Estimates, from a fitted model

# ML-estimated characteristic Debye temperature [K]; ML-estimated modulus of compression [GPa]; ML-estimated highest optical phonon frequency [cm⁻¹]; ML-estimated formation enthalpy [eV/atom]; ML-estimated hardness [HV]
LaSb0.75Bi0.25Te | 217 60 164 -1.4 227
tetragonal Sr$_{2}$CuTe$_{0.92}$W$_{0.08}$O$_{6}$ (I4/m, no. 87) | 391 130 764 -2.2 766
As12DyFe4 | 414 120 328 -0.37 794
Si$_{3}$Y | 468 90 402 -0.43 637
AsRh$_{2}$ | 334 200 276 -0.47 571
NbRuSi | 365 230 430 -0.70 1123
Ba0.095Sr0.855Sn2P2 | 276 47 287 -0.61 324
Ag2DySn2 | 209 73 205 -0.38 179
FeMnSn | 299 70 242 -0.04 336
Ta$_{2}$V$_{2.58}$Si$_{1.42}$ | 375 200 374 -0.42 1359
rhombohedral CrSnTe$_{3}$ (R$\bar{3}$, no. 148) | 183 33 251 -0.31 184
RbNa3Lu4PbO10 | 350 100 602 -2.8 589
cubic Ni$_{0.34}$Nb$_{0.51}$CoSb (F$\bar{4}$3m, no. 216) | 333 150 290 -0.30 754
Ni0.21Co0.79 | 453 180 276 -0.03 162
orthorhombic Fe$_{4}$MgOs$_{3}$ (Cmcm, no. 63) | 364 220 319 0.04 749
cubic Bi$_{13}$Sm (Fm$\bar{3}$c, no. 226) | 117 42 121 -0.11 69